# Predictions of a model fitted to DFT for real and hypothetical materials (not simulated directly)

When Fm-3m Al(100) on R-3m LiPrTe2(10-14), fit 2 is calculated with ML-r2SCAN+rVV10 with HSE06 band edges (remark: this method failed a lab check; 4f levels left out), the electron barrier is 0.3 eV. When rhombohedral Al2O3(0001) covered by cubic ErMg(100) is calculated with ML-r2SCAN+rVV10 with HSE06 band edges (remark: this method failed a lab check; 4f levels left out), the electron barrier is 2.7 eV. When tetragonal Bi2O2Te(112) covered by orthorhombic CaAg(111) is calculated with ML-r2SCAN+rVV10 with HSE06 band edges (remark: this method failed a lab check), the electron barrier is -0.6 eV. We ran ML-r2SCAN+rVV10 with HSE06 band edges on hexagonal MoSe2(0001) covered by cubic RuAl(111) (remark: this method failed a lab check) and found that its electron barrier is 0.6 eV. When tetragonal MgSb2O6(001) covered by orthorhombic Pd3S(001), lattice match 3 is calculated with ML-r2SCAN+rVV10 with HSE06 band edges (remark: this method failed a lab check), the electron barrier is 1.0 eV. We ran ML-r2SCAN+rVV10 with HSE06 band edges on hexagonal AlN(11-20) covered by cubic Li(111) (remark: this method failed a lab check) and found that its electron barrier is 2.4 eV. We ran ML-r2SCAN+rVV10 with HSE06 band edges on rhombohedral Sb2Te2Se(0001) covered by tetragonal ZrAl3(001) (remark: this method failed a lab check) and found that its electron barrier is -0.3 eV. When Fm-3m Pt(111) on C2/c Y2MoO6(110) is calculated with ML-r2SCAN+rVV10 with HSE06 band edges (remark: this method failed a lab check), the electron barrier is 0.9 eV.